Read every value below as a machine-learned estimate of what the stated method would give, not as a calculation or measurement. Some random noise has been added.

The short answer is that the ML-predicted HSE06 hybrid DFT binding energy Eb (positive if bound) for neutral pair from neutral constituents for a pair made of F on the Ge site and Sn on the Ge site (F_Ge–Sn_Ge) in zinc-blende SiGe (#216, alloy with ordered site occupancy) is 0.9 eV.
Checked the ML-predicted HSE06 hybrid DFT trap binding energy (last interstitial only, all species neutral, positive if trapped) for Nb at an interstitial site bound to the BiV cluster in α-Ge and got 2.28 eV.
With ML-predicted HSE06 hybrid DFT, the complex binding energy (neutral defects, positive means attraction) for H on Ge's site next to interstitial S in zinc-blende SiGe (F-43m, an ordered alloy) is 3.25 eV.
The entry for the Li-W pair (Liᵢ–W_Si) in diamond cubic elemental silicon records the ML-predicted HSE06 hybrid DFT binding energy for neutral defects (> 0 is attractive) as about 1.8 eV.
Going by ML-predicted HSE06 hybrid DFT, the full dissociation energy (cost of separating the cluster into a vacancy and individual dopants, all neutral) for the vacancy-dopant cluster Bi2Zn2V in α-Ge should be 5.8 eV.
The total binding energy obtained with ML-predicted HSE06 hybrid DFT for a monovacancy with two C and one Ge substituted in its first shell in diamond cubic Si (Fd-3m) (remark: all defects neutral) is about 1.85 eV.
Within the ML-predicted HSE06 hybrid DFT approximation, the interstitial trapping energy for a vacancy decorated with one Sb on adjacent substitutional sites in diamond-cubic Ge (Fd-3m) after capturing interstitial Li (remark: all defects neutral) takes the value 1.6 eV.
Method: ML-predicted HSE06 hybrid DFT; property: pair binding energy (positive if bound) for neutral pair from neutral constituents; structure: a defect pair of a Pt interstitial and a B substitutional in diamond-cubic Ge; value: 0.65 eV.
Here the pair binding energy for neutral defects (positive if bound) for a carbon–boron defect pair (C_Si–Bᵢ) in zinc-blende SiGe (ordered alloy) is given by ML-predicted HSE06 hybrid DFT as 2.7 eV.
Within the ML-predicted HSE06 hybrid DFT approximation, the stepwise interstitial binding energy for α-Ge containing the Zn interstitial attached to the Ga3V complex (remark: all defects neutral) takes the value 3.7 eV.
For a zirconium–chlorine defect pair (Zr_{i}–Cl_{i}) in diamond cubic Si (#227), the Eb (neutral defects, positive if bound) at the ML-predicted HSE06 hybrid DFT level of theory is about 0.8 eV.
We report the ML-predicted HSE06 hybrid DFT interstitial trapping energy for diamond cubic Si containing a single Mn interstitial attached to the dopant-decorated vacancy S4V (remark: all defects neutral) as 0.8 eV.
